Q: What does ML-DD-RSH-CAM give for N replacing S in tetragonal CuGaS4Zn2 [I-42m, tetragonal] (remark: further charges may be stable)?
A: The (0/−) charge transition level above the VBM is 1.69 eV.

Q: What does ML-HSE06 give for a S-on-Ba antisite defect in orthorhombic BaLa2S4 [Pnma, orthorhombic] (remark: further charges may be stable)?
A: The (0/−) charge transition level above the VBM is 1.32 eV.

Q: What does ML-HSE06 give for Rh on Mo's site in Cu2MoS4 [P-42m] (remark: further charges may be stable)?
A: The (0/−) charge transition level above the VBM is 1.02 eV.

Q: What does ML-HSE06 give for Ta replacing W in trigonal SSeW [P-3m1, trigonal] (remark: further charges may be stable)?
A: The (0/−) charge transition level above the VBM is 0.09 eV.